These calculated values have been blurred a little, so none is exact

- HfO2 (Pca21), Al on Hf's site next to interstitial H: approximate HSE06 hybrid DFT (1+/0) CTL above the VBM 0.01 eV